Surrogate-model predictions

| formula | space group | system | functional | remark | result |
|---|---|---|---|---|---|
| HfO2 | Pca21 | Be on Hf's site next to Nb on Hf's site | surrogate HSE06 hybrid DFT | shallow levels aren't counted | transition level above valence band (-3/-4) 5.85 eV |
| 3C-SiC | F-43m | Cl on C's site next to interstitial Mn | ML-estimated HSE06 hybrid DFT | shallow levels aren't counted | transition level above valence band (+4/+3) 0.18 eV |